LiCoS2 (P63/mmc) by ML-r²SCAN => mh* (DOS) 8.9 m_0
monoclinic Mn2CuAu6 (Pm) by ML-r²SCAN => density of states at the Fermi level 0.304 per eV per atom